Output of a DFT surrogate for known or invented materials.

Crystal; Symmetry; System; Functional; Energy to exchange two nearby atoms [eV]
PbSbO(PO4); P21/m; P and Sb on each other's sites, charge: 0; ML-r2SCAN; 3.62
GaScBa2O5; Ima2, No. 46; Ga–Sc antisite pair, charge: 0; ML-r2SCAN; 0.95
Sr4Cr2Te6Au3; R-3m, No. 166; Te–Au antisite pair, charge: 0; ML-r2SCAN; 1.78
Ba9Zn9In5Sn4Pd12; I-4m2; Ba and In on each other's sites, charge: 0; ML-r2SCAN; 1.38
Ba3La2Sb4; P63/mcm; Sb and Ba on each other's sites, charge: 0; ML-r²SCAN+rVV10; 4.32
AlLiSi2As4; Pna2_1, No. 33; Si–As antisite pair, charge: 0; ML-r²SCAN+rVV10; 1.51
W3Mo; Fm-3m, No. 225; Mo–W antisite pair, charge: 0; ML-r2SCAN; -0.05
ZnIn2SiP4; I-42m; In and Si on each other's sites, charge: 0; ML-r2SCAN; 0.56
ZrNiO4; C2/m, No. 12; Ni–Zr antisite pair, charge: 0; ML-r²SCAN+U; 1.91
Pt5Ca6Ge; Cmmm, No. 65; Pt–Ge antisite pair, charge: 0; ML-r2SCAN; -0.02
AuTi5HfN5; R3, No. 146; Ti–Au antisite pair, charge: 0; ML-r2SCAN; 3.42
Sn4Y5; Cmce, No. 64; Y–Sn antisite pair, charge: 0; ML-r2SCAN; 3.19
TlHgYSm; P-42m, No. 111; Hg–Tl antisite pair, charge: 0; ML-r2SCAN; -0.02
YNdO4; P2/c; Nd and Y on each other's sites, charge: 0; ML-r2SCAN; 0.25
MgSr2C6S6N6; R-3, No. 148; Sr–Mg antisite pair, charge: 0; ML-r2SCAN; 1.34
YSbO4; C2/c; Sb and Y on each other's sites, charge: 0; ML-r2SCAN; 2.22
Mg2Rb2Si2O7; P-31m, No. 162; Mg–Rb antisite pair, charge: 0; ML-r2SCAN; 3.73
Al3Cu; I4/mmm, No. 139; Al–Cu antisite pair, charge: 0; ML-r2SCAN; 0.54
GaAs3; R3m, No. 160; Ga–As antisite pair, charge: 0; ML-r2SCAN; 1.02
FeIr2Si; Fm-3m, No. 225; Ir–Fe antisite pair, charge: 0; ML-r2SCAN; 0.52
CrAlSc2S6; R3, No. 146; S–Al antisite pair, charge: 0; ML-r²SCAN+rVV10; 4.58
Fe5Ta; P4/mmm, No. 123; Fe–Ta antisite pair, charge: 0; ML-r2SCAN; -0.11
NpAcN3; R-3c, No. 167; Ac–Np antisite pair, charge: 0; ML-r2SCAN; 5.19
Li5Cs2Si3Sb2As3; Cmcm, No. 63; Sb–Cs antisite pair, charge: 0; ML-r²SCAN+rVV10; 2.94